| Crystal | Symmetry | Theory | Inverse volume compressibility [GPa] |
|---|---|---|---|
| tetragonal Y₅Mg₄Zr | P4/mmm | ML-r2SCAN | 46 |
| SrAu4Zn2 | I4/mmm | ML-r2SCAN | 98 |
| rhombohedral lithium hexafluoroarsenate(V) | R3̄ | ML-r2SCAN | 18 |
| tetragonal Y₂Pt₃NbAs₄ | P4̄m2 | ML-r2SCAN | 134 |